Estimates for ideal, clean interfaces

film of NdB6(111) [Pm-3m] on ScAl3N4(010) [Cm] [wurtzite (11-20)]; ML-predicted r2SCAN+rVV10 (remark: this method failed a lab check: work of separation); work of separation 1.76 J/m²
CuPd(110)–Nb2C(0001) interface; ML-predicted r2SCAN+rVV10 (remark: this method has passed no lab check, and failed one on pairs that react); work of separation 4.65 J/m²
film of ZnSnP2(110) [I-42d] on MgGeO3(110) [C2/c]; ML-predicted r2SCAN+rVV10; work of separation 0.6 J/m²
Fd-3m YRh2(111) on P-3m1 CaZn2P2(0001); ML-predicted r2SCAN+rVV10 (remark: this method failed a lab check: work of separation); work of separation 2.43 J/m²
I4/mmm Ba2ZrO4(110) on Pnma SrZnO2(001); ML-predicted r2SCAN+rVV10; work of separation 1.43 J/m²
film of MgSb2O6(100) [P42/mnm] on Ag2O(100) [Pn-3m]; ML-predicted r2SCAN+rVV10; work of separation 1.65 J/m²
film of TaTe2(20-1) [C2/m] on KHgF3(110) [Pm-3m]; ML-predicted r2SCAN+rVV10 (remark: this method failed a lab check: work of separation); work of separation 0.4 J/m²
film of HoS(100) [Fm-3m] on InP(100) [F-43m]; ML-predicted r2SCAN+rVV10 (remark: this method failed a lab check: work of separation); work of separation 1.11 J/m²
film of Si(110) [Fd-3m] on MgV2O6(10-1) [C2/m]; ML-predicted r2SCAN+rVV10; work of separation 1.57 J/m²
film of WSi2(001) [I4/mmm] on ScGe2(010) [Cmcm]; ML-predicted r2SCAN+rVV10; work of separation 2.69 J/m²
P4/mmm MnPt(001) on Fm-3m ThN(100); ML-predicted r2SCAN+rVV10; work of separation 2.65 J/m²
film of Nb3B2(110) [P4/mbm] on Cu3Al(021) [Pmmn]; ML-predicted r2SCAN+rVV10; work of separation 3.79 J/m²
film of V5Si3(100) [I4/mcm] on CoSi(110) [P213]; ML-predicted r2SCAN+rVV10; work of separation 4.12 J/m²
Fm-3m Pt(110) on Immm Nb3B4(001); ML-predicted r2SCAN+rVV10; work of separation 5.5 J/m²
film of CuMnAs(100) [P4/nmm] on CdSe(100) [F-43m]; ML-predicted r2SCAN+rVV10 (remark: this method failed a lab check: work of separation); work of separation 1.19 J/m²
Pm-3m TlBr(110) on P31c Si3N4(10-10); ML-predicted r2SCAN+rVV10; work of separation 1.42 J/m²
film of BeTe(100) [F-43m] on Cu2ZnSnSe4(001) [I-4]; ML-predicted r2SCAN+rVV10; work of separation 1.77 J/m²
film of Co2Al9(001) [P21/c] on WB(001) [I41/amd]; ML-predicted r2SCAN+rVV10; work of separation 4.07 J/m²
film of IrGe(011) [Pnma] on ScAs(100) [Fm-3m]; ML-predicted r2SCAN+rVV10; work of separation 1.37 J/m²
Fm-3m LaBi(100) on P21212 Pd7Se4(100); ML-predicted r2SCAN+rVV10; work of separation 1.79 J/m²
Im-3m W(111) on P21 Te2O5(100); ML-predicted r2SCAN+rVV10 (remark: this method failed a lab check: work of separation); work of separation 4.77 J/m²
film of ZrSiS(001) [P4/nmm] on NdSe(100) [Fm-3m]; ML-predicted r2SCAN+rVV10; work of separation 1.05 J/m²
CuZn(110)–NbSi2(0001) interface; ML-predicted r2SCAN+rVV10 (remark: this method has passed no lab check, and failed one on pairs that react); work of separation 3.15 J/m²
film of ScB2(0001) [P6/mmm] on MgS(100) [Fm-3m]; ML-predicted r2SCAN+rVV10 (remark: this method failed a lab check: work of separation); work of separation 1.49 J/m²
Pt3Sn(111)–MgF2(100) interface; ML-predicted r2SCAN+rVV10 (remark: this method failed a lab check: a work of adhesion's change between two substrates); work of separation 0.41 J/m²
film of RbNdS2(0001) [R-3m] on WS2(0001) [P63/mmc]; ML-predicted r2SCAN+rVV10; work of separation 0.22 J/m²
film of NaI(110) [Fm-3m] on GdScO3(001) [Pnma]; ML-predicted r2SCAN+rVV10; work of separation 0.51 J/m²
film of AuZn(100) [Pm-3m] on YB4(001) [P4/mbm]; ML-predicted r2SCAN+rVV10; work of separation 2.96 J/m²
Zr(0001)–B-ended TiB2(0001) interface; ML-predicted r2SCAN+rVV10 (remark: this method has passed no lab check, and failed one on pairs that react); work of separation 7.43 J/m²
I41/amd ScVO4(101) on I4/mmm Sr2TiO4(001); ML-predicted r2SCAN+rVV10; work of separation 1.16 J/m²
film of AgI(100) [F-43m] on HfO2(11-1) [P21/c]; ML-predicted r2SCAN+rVV10; work of separation 0.38 J/m²
film of BaSnO3(110) [Pm-3m] on As2Se3(010) [P21/c]; ML-predicted r2SCAN+rVV10; work of separation 0.7 J/m²